Estimates for ideal, clean interfaces

I4/mmm In(101) on R-3 Mo3Te4(10-11) was studied in ML-estimated r2SCAN+rVV10, where its ideal work of separation equals 0.89 J m⁻².
Cu(111)/DyNiSb(100) was studied in ML-estimated r2SCAN+rVV10 (remark: this method failed a lab check: work of separation), where its ideal work of separation equals 2.33 J m⁻².